Values estimated by a neural network for possibly hypothetical materials:

formula	space group	functional	rigidity modulus [GPa]
GaCu3Sr	No. 74	ML-r²SCAN	28.3
Ag3K2CsAs2	No. 166	ML-r2SCAN+rVV10	13.9